Machine-learning estimates for real and hypothetical materials (not calculations).

According to ML-HSE06 + SOC, In0.5Al0.5As/In0.125Al0.1875Ga0.6875As on InP(001) (remark: this method failed a lab check) has an electron barrier from the first layer into the second of -0.21 eV.
At the ML-HSE06 + SOC level, InAs0.875Sb0.125/InAs0.6875P0.3125 on GaSb(001) (remark: this method failed a lab check) shows an electron barrier from the first layer into the second of 0.14 eV.